Estimated by a model fitted to DFT

Chromium on the carbon site next to substitutional silicon on the carbon sublattice in 4H-SiC was studied in ML-estimated HSE06, where its Fermi-level-dependent binding energy at the valence band's top equals 0.07 eV.